ML estimates for materials that may not exist (not simulated directly):

When Ra2O2F2 (C2/m) is calculated with ML-DFT-r2SCAN, the Young's modulus is 73 GPa.

We ran ML-DFT-r2SCAN on Au3RhNi2Mg6Ba12 (P4/mmm) and found that its Young's modulus is 27 GPa.

When Ru6Hf2As (P-3m1) is calculated with ML-DFT-r2SCAN, the Young's modulus is 175 GPa.

When Zr2KO2C (P-3m1) is calculated with ML-DFT-PBEsol, the Young's modulus is 221 GPa.

We ran ML-DFT-r2SCAN on Sr4Mo3Al (Im-3m) and found that its Young's modulus is 57 GPa.

We ran ML-r²SCAN+rVV10 on Ti2Hf3Sr3SiN10 (R-3m) and found that its Young's modulus is 280 GPa.

When Sc2Au3Sn (P4/mmm) is calculated with ML-DFT-r2SCAN, the Young's modulus is 66 GPa.

When Ni9Cu3Mn2Mg2 (Cmmm) is calculated with ML-DFT-r2SCAN, the Young's modulus is 187 GPa.

When Nb2CuAsS2 (P-3m1) is calculated with ML-DFT-r2SCAN, the Young's modulus is 127 GPa.

We ran ML-DFT-r2SCAN on N2Mn5W (I4/mmm) and found that its Young's modulus is 234 GPa.

We ran ML-DFT-r2SCAN on Na12SbP3Se16 (P-1) and found that its Young's modulus is 23 GPa.

We ran ML-DFT-r2SCAN on Ca4SbTe3 (Pm-3m) and found that its Young's modulus is 52 GPa.

When GaCd3Pd4 (I4/mmm) is calculated with ML-DFT-r2SCAN, the Young's modulus is 91 GPa.

We ran ML-r²SCAN+rVV10 on Pd2Sr2Ca (P-4) and found that its Young's modulus is 44 GPa.

We ran ML-DFT-r2SCAN on Nb2Sc5O12 (P-1) and found that its Young's modulus is 214 GPa.

We ran ML-DFT-r2SCAN on Al2NbTiTaHf (P4/nmm) and found that its Young's modulus is 190 GPa.

When Ta5Ge (P-3c1) is calculated with ML-DFT-r2SCAN, the Young's modulus is 173 GPa.

We ran ML-DFT-r2SCAN on HfNbC2 (R3m) and found that its Young's modulus is 417 GPa.

We ran ML-DFT-r2SCAN on MoBi2O6 (P-3c1) and found that its Young's modulus is 111 GPa.

We ran ML-r²SCAN+rVV10 on SnCdAs2 (P-42c) and found that its Young's modulus is 65 GPa.

We ran ML-r²SCAN+rVV10 on AuCa4Sb3 (C2) and found that its Young's modulus is 62 GPa.

We ran ML-DFT-r2SCAN on Cu2Mg3 (Cm) and found that its Young's modulus is 88 GPa.

When PtHf6Ca9O23 (P1) is calculated with ML-DFT-r2SCAN, the Young's modulus is 203 GPa.

We ran ML-r²SCAN+rVV10 on Rh4NiW3 (Pbca) and found that its Young's modulus is 377 GPa.